formula	functional	remark	n-type barrier height [eV]
In(101) (I4/mmm) contact to SrZn<sub>2</sub>As<sub>2</sub>(0001) (P-3m1)	ML-r²SCAN+rVV10 with HSE06 band edges	this method failed a lab check	0.70